Output of a DFT surrogate.

| Crystal | Symmetry | Case | Functional | Workfunction [eV] |
|---|---|---|---|---|
| AlZn$_{4}$Pd$_{5}$ | P4/mmm | (110)-oriented surface | ML-PBEsol | 4.9 |
| Rh$_{12}$SnCr$_{2}$Mg | P2/m | (100)-oriented surface | ML-r²SCAN | 4.5 |
| SnW$_{2}$ | I4/mcm | (103)-oriented surface | ML-LDA | 4.6 |
| PdSr$_{6}$Ba$_{2}$ | Fm$\bar{3}$m | (100)-oriented surface | ML-r²SCAN | 2.5 |